{"compound": "Y11Zn10In10Au30", "space_group": "I-43m", "method": "ML-r2SCAN", "opaque-surface solar absorptance α_sol [%]": 33}
{"compound": "AlAu2Mg3Y3", "space_group": "I4/mcm", "method": "ML-r2SCAN", "minimum Drude plasma frequency over polarization directions [eV]": 2.9}